Surrogate-model predictions for possibly hypothetical materials (not simulated directly):

amorphous 83.7ZrO₂·8.7Ta₂O₅·7.6Bi₂O₃ was studied in ML-r2SCAN with HSE06's shift (remark: a learned potential made the glass; this method failed a lab check), where its estimated E_g (Tauc) equals 4.5 eV.
Within ML-r2SCAN with HSE06's shift, amorphous Ge42Al29Ni29 oxide (remark: a learned potential made the glass; this method failed a lab check) is found to have an estimated E_g (Tauc) of 4.2 eV.
Within ML-r2SCAN with HSE06's shift, amorphous Nb73Te27 oxide (remark: a learned potential made the glass; this method failed a lab check) is found to have an estimated E_g (Tauc) of 3.8 eV.
Within ML-r2SCAN with HSE06's shift, amorphous 80TeO₂·20HfO₂ (remark: a learned potential made the glass; this method failed a lab check) is found to have an estimated E_g (Tauc) of 3.7 eV.